{"compound": "amorphous Cu70Zr30 oxide", "method": "ML-r²SCAN+rVV10", "remark": "a learned potential made the glass", "mass per unit volume [g cm⁻³]": 5.65}
{"compound": "non-crystalline 66In₂O₃·20Ga₂O₃·9Y₂O₃·5Bi₂O₃", "method": "ML-r²SCAN+rVV10", "remark": "a learned potential made the glass", "mass per unit volume [g cm⁻³]": 6.54}
{"compound": "non-crystalline Sn0.68In0.18Ga0.14Ox", "method": "ML-r²SCAN+rVV10", "remark": "a learned potential made the glass", "mass per unit volume [g cm⁻³]": 6.51}
{"compound": "non-crystalline calcium silicon oxynitride (Si/(Ca+Si) = 0.38, N/(N+O) = 0.2)", "method": "ML-r²SCAN+rVV10", "remark": "a learned potential made the glass", "mass per unit volume [g cm⁻³]": 2.96}
{"compound": "non-crystalline zirconium boron calcium oxynitride (B/(Zr+B+Ca) = 0.18, Ca/(Zr+B+Ca) = 0.09, N/(N+O) = 0.85)", "method": "ML-r²SCAN+rVV10", "remark": "a learned potential made the glass", "mass per unit volume [g cm⁻³]": 4.96}
{"compound": "non-crystalline Te0.44Se0.21Ga0.19Ge0.16", "method": "ML-r²SCAN+rVV10", "remark": "a learned potential made the glass", "mass per unit volume [g cm⁻³]": 5.15}
{"compound": "amorphous Zr63Y37 oxide", "method": "ML-r²SCAN+rVV10", "remark": "a learned potential made the glass", "mass per unit volume [g cm⁻³]": 5.40}
{"compound": "a-W0.81Si0.19", "method": "ML-r²SCAN", "remark": "a learned potential made the glass", "mass per unit volume [g cm⁻³]": 16.38}
{"compound": "non-crystalline Hf0.57Si0.35Nb0.08O2.04", "method": "ML-r²SCAN+rVV10", "remark": "a learned potential made the glass", "mass per unit volume [g cm⁻³]": 6.31}
{"compound": "non-crystalline Si0.65B0.2Mg0.15O1.75", "method": "ML-r²SCAN+rVV10", "remark": "a learned potential made the glass", "mass per unit volume [g cm⁻³]": 2.27}
{"compound": "non-crystalline Bi0.6La0.4O1.5", "method": "ML-r²SCAN+rVV10", "remark": "a learned potential made the glass", "mass per unit volume [g cm⁻³]": 7.33}
{"compound": "amorphous Y44Ca33W23 oxide", "method": "ML-r²SCAN+rVV10", "remark": "a learned potential made the glass", "mass per unit volume [g cm⁻³]": 5.16}
{"compound": "non-crystalline Se0.47Te0.3As0.23", "method": "ML-r²SCAN+rVV10", "remark": "a learned potential made the glass", "mass per unit volume [g cm⁻³]": 4.88}
{"compound": "non-crystalline Hf0.54Ta0.23Zr0.23O2.12", "method": "ML-r²SCAN+rVV10", "remark": "a learned potential made the glass", "mass per unit volume [g cm⁻³]": 8.26}
{"compound": "amorphous Sb47S47Te6", "method": "ML-r²SCAN+rVV10", "remark": "a learned potential made the glass", "mass per unit volume [g cm⁻³]": 4.56}
{"compound": "amorphous N58Y26Mg11Ti5 oxide", "method": "ML-r²SCAN+rVV10", "remark": "a learned potential made the glass", "mass per unit volume [g cm⁻³]": 4.01}